Crystal	Symmetry	System	Theory	Remark	Result
polar orthorhombic ZrO2	-	H at an interstitial site, growth conditions giving the lowest defect formation energy	ML-r2SCAN with HSE06 band edges	further charges may be stable	defect formation energy E^f for a mid-gap Fermi level 0.98 eV
CaRh2Pd2B	P4/mmm	-	ML-r²SCAN	-	bulk modulus 159 GPa
IrBiP	P21/c	-	ML-r²SCAN	without LO-TO splitting	highest phonon wavenumber at q = 0 (without LO–TO splitting) 450 cm^-1
Ag2HgGeTe3S	Cm	C at an interstitial site	an ML model of the study of a defect (r2SCAN+rVV10, against HSE06's band edges)	further charges may be stable	mid-gap defect formation energy in the most favourable chemical-potential limit 3.77 eV
a-SiO2/a-HfO2 interface with Sm–Hg oxide interlayer (cation ratio 75:25)	-	-	ML-r²SCAN	a learned potential made the glass; this method failed a lab check; the HfO2 is largely crystalline	V_t shift -0.720 V
SrGeN	P4/nmm	-	ML-LDA	-	shear modulus G 44.2 GPa
Tb2NiMnO6	P21/c	-	ML-r2SCAN+U	-	hole effective mass 1.82 mₑ
AlAs0.75P0.25–Al0.125Ga0.875P0.8125Sb0.1875 heterointerface (substrate: GaAs(001))	-	-	ML-HSE06 + SOC	this method failed a lab check	E_c(Al0.125Ga0.875P0.8125Sb0.1875) - E_c(AlAs0.75P0.25) 0.19 eV
Ba0.5Pb0.5Zr0.5Hf0.5O3/AgTaO3 on PbHfO3(001)	-	-	an ML model of a dielectric-dependent hybrid + SOC	this method failed a lab check	E_v(Ba0.5Pb0.5Zr0.5Hf0.5O3) - E_v(AgTaO3) -0.08 eV
Ni3ZnTe2At2	Cmm2	-	ML-r²SCAN	-	ħω_p 2.34 eV
MgTi2Hf2O6	C2	-	ML-r²SCAN	-	shear modulus G 92 GPa
ordered Ga0.5Al0.5Sb	R3m	Y-for-Ga substitution	ML-HSE06	further charges may be stable	acceptor level (0/−) above E_v 1.29 eV
non-crystalline B0.5Al0.5O0.95N0.37	-	-	ML-r2SCAN with HSE06's shift	a learned potential made the glass; this method failed a lab check	predicted Tauc bandgap E_g 5.36 eV
Sr8La7As7O9	Pmc21	H at an interstitial site	ML-DD-RSH-CAM	further charges may be stable	donor level (+/0) above E_v 0.95 eV
IrPd3	I4/mmm	-	ML-PBEsol	-	electron-phonon resistivity at 300 K 16.0 μΩ-cm
Li3YMn2Fe2N6	P3m1	(10-12) surface	ML-r²SCAN	-	surface energy σ 1.16 J/m^2